Estimates for ideal, clean interfaces

| crystal | functional | remark | ideal work of separation [J/m^2] |
|---|---|---|---|
| P63/mmc Ti2GaN(0001) on Fm-3m Li2Te(111) | surrogate r2SCAN+rVV10 | this method failed a lab check: work of separation | 1.23 |
| Ag3PS4 (010) covered by SnSe2 (0001) | surrogate r2SCAN+rVV10 | - | 0.28 |
| MgSe2 (100) covered by TaRu (101) | surrogate r2SCAN+rVV10 | this method failed a lab check: work of separation | 2.53 |
| Cu2HgSiTe4 (103) covered by TiSi2 (111) [Fddd] | surrogate r2SCAN+rVV10 | this method failed a lab check: work of separation | 1.19 |
| Nb5N6 (10-12) covered by WC (11-20) | surrogate r2SCAN+rVV10 | - | 3.31 |
| Ag (100) covered by ScPt3 (111) | surrogate r2SCAN+rVV10 | - | 2.75 |
| BaTiF6 (11-20) covered by BeSe (111)A | surrogate r2SCAN+rVV10 | - | 0.59 |
| CsCuO (110) covered by CsCl (110) | surrogate r2SCAN+rVV10 | - | 0.33 |
| ferroelectric orthorhombic ZrO2 (100) covered by Ta2AlC (0001) | surrogate r2SCAN+rVV10 | this method failed a lab check: work of separation | 2.87 |
| TaAs (103) covered by ZrGe2 (021) | surrogate r2SCAN+rVV10 | - | 1.67 |
| C2/c Cu6Sn5(100) on C2/m TaTe2(20-1) | surrogate r2SCAN+rVV10 | - | 0.71 |
| Ba2ZnBi2 (010) covered by Gd2Ti2O7 (100) | surrogate r2SCAN+rVV10 | - | 1.03 |
| Li2ZrF6 (10-10) covered by NbB2 (10-11) | surrogate r2SCAN+rVV10 | this method failed a lab check: work of separation | 0.33 |
| SrS (100) covered by Ca2AsI (10-14) | surrogate r2SCAN+rVV10 | - | 0.98 |
| PbF2 (110) (fluorite structure)–AgMg (110) interface | surrogate r2SCAN+rVV10 | this method failed a lab check: a work of adhesion's change between two substrates | 0.81 |
| ScAl3 (111) covered by AuSn4 (001) | surrogate r2SCAN+rVV10 | - | 1.47 |
| OsO2 (110) (rutile structure)–Ag (111) interface | surrogate r2SCAN+rVV10 | this method has passed no lab check, and failed one on pairs that react | 1.44 |
| Ta2GaC (0001) covered by Pt2Si (101) | surrogate r2SCAN+rVV10 | - | 4.18 |
| Pbcn Mo2C(101) on Pnnm FeSe2(001) | surrogate r2SCAN+rVV10 | this method failed a lab check: work of separation | 2.82 |
| Ti5Si4 (100) covered by Pt2Ge3 (100) | surrogate r2SCAN+rVV10 | - | 3.79 |
| TaMoN (001) covered by Zr2Ni (110) | surrogate r2SCAN+rVV10 | - | 2.84 |
| Zr2Ni (101) covered by PtSb (10-10) | surrogate r2SCAN+rVV10 | - | 3.1 |
| Fm-3m ZrB12(100) on Cmcm ZrGe2(010) | surrogate r2SCAN+rVV10 | - | 3.17 |
| C2/m Ti8Se3(001) on Fddd Sc2Se3(001) | surrogate r2SCAN+rVV10 | this method failed a lab check: work of separation | 1.44 |